Crystal & Symmetry & Theory & Remark & Result \\
\hline
monoclinic ScLiBaSe3 & No. 11 & ML-r2SCAN+rVV10 & without LO-TO splitting & highest phonon wavenumber at q = 0 (without LO–TO splitting) 366 1/cm \\
Yb4TiTl2B12Os2 & Pbam & ML-DFT-PBEsol & - & ΔE_f -0.5 eV per atom \\
tetragonal Ni4Cu2Sb7C5 & No. 129 & ML-r2SCAN+rVV10 & - & elastic shear modulus 43 GPa \\
alumina with a crystalline Nb3VN4 overlayer, with 2 interfacial O atoms per nm² & - & ML-DFT-r2SCAN & a learned potential made the glass & unrelaxed W_sep 2.6 J/m^2 \\